Calculated results with some random noise added

approximate HSE06 run on α-quartz SiO2 (space group P3221), S_O substitution beside Hf in place of one Si atom (remark: the host may rearrange around Hf_Si–S_O(+2)) finished: +2/+1 charge-state transition energy above the VBM = 1.06 eV
approximate HSE06 run on ZnS (space group F-43m), Sn on interstitial sites with charge +2, zinc-blende (remark: In r2SCAN a form with the displaced host atom further from the guest, or the host further rearranged, lies up to 0.2 eV below the lowest compact form) finished: hopping barrier for long-range diffusion (in all three dimensions) = 0.89 eV